A fitted model's guesses for possibly hypothetical materials (not calculations)

ML-r2SCAN predicts that K3Y2ScS6 in P-42m has a directionally averaged lattice thermal conductivity κ_l at 300 K for a monoisotopic composition (Peierls–Boltzmann equation, r2SCAN) of 3.4 W/m-K.

ML-HSE06 predicts that Ni5Ba3O12 in Cc has an ε_∞ of 5.15.

an ML model of a dielectric-dependent hybrid + SOC predicts that the β-(AlxGa1−x)2O3 (x = 0.625)/β-(InxAl1−x)2O3 (x = 0.125) interface on a (010) β-Ga2O3 substrate (remark: this method failed a lab check) has a conduction-band edge of β-In0.25Al1.75O3 above that of β-Al1.25Ga0.75O3 of -0.09 eV.

ML-r2SCAN predicts that the W(Zn) alloy at 800 K has a GB segregation free energy of -0.89 eV.

ML-HSE06 + SOC predicts that Si0.9375Sn0.0625/Ge on Si0.75Ge0.25(001) (remark: this method failed a lab check) has a conduction-band edge of Ge above that of Si0.9375Sn0.0625 of 0.44 eV.

ML-r2SCAN predicts that a (10-1) slab of ZrTiPt2Sn2 in Pm (from the bulk band edges) has a valence band maximum below the vacuum level of 4.58 eV.

ML-r2SCAN gives a (111) slab of Ti4Ni2Pt3 in Cmmm a surface energy γ of 2.03 J m⁻².

ML-HSE06 gives a (120) slab of La3YZn2InPSe8 in P-1 (from the bulk band edges) a valence band maximum below the vacuum level of 5.53 eV.

ML-r2SCAN predicts that MgCu5Zn7 in Imm2 has a shear modulus of elasticity of 48.5 GPa.

ML-r2SCAN with HSE06's shift gives amorphous Si0.56Al0.44O1.208N0.381 (remark: a learned potential made the glass; this method failed a lab check) an estimated optical band gap E_g from the Tauc plot of 5.61 eV.

ML-r2SCAN with HSE06 band edges gives a selenium-on-chromium antisite defect in MnCr2Se4 in Fd-3m (at the allowed chemical potentials that minimize its formation energy) (remark: further charges may be stable) a formation energy with the Fermi level at midgap of 2.06 eV.

ML-r2SCAN predicts that a neutral Fe vacancy in Fe5Sb2W in I4/mcm (Fe-rich) has a defect formation enthalpy ΔH_f of 0.03 eV.

ML-r2SCAN gives CrGe on top of F-terminated diamond(001) a specific interface energy γ_i of -2.36 J m⁻².

ML-r2SCAN+rVV10 gives amorphous Sb23Se53Te24 (remark: a learned potential made the glass) a formation energy of -0.05 eV/atom.

ML-r2SCAN+rVV10 gives hexagonal Li3P(10-10) with a fcc Cu(100) overlayer (remark: this method failed a lab check) a work of separation per unit area of 1.15 J m⁻².

ML-r2SCAN+rVV10 gives CsRbAgSeCl in Cmc2_1 a formation energy per atom of -1.36 eV/atom.